Values estimated by a neural network for known or invented materials (not first-principles results)

[ML-HSE06 hybrid DFT] Li2B4O7 [I41cd]: estimated band gap = 7.78 eV